Estimates, from a fitted model

Table. ML-estimated volume per atom [Å³ per atom].
Li₅SrN₂O₄, 10.52
B₂O₁₀SnZn₅, 10.84
Na₃V₃As₂O₁₄, 12.84
Ir0.9Pd0.1Si, 13.91
SrSnF₆, 17.21
TiMn₂AlC₆, 9.53
TaHg₂, 19.24
Cs₂Co₃Ge₅O₁₄, 15.27